Calculated results with some random noise added

Task: estimate the approximate HSE06 result for substitutional F on the O sublattice next to La replacing a Hf atom in polar orthorhombic HfO2.
Answer: transition level above valence band (+1/0) 0.4 eV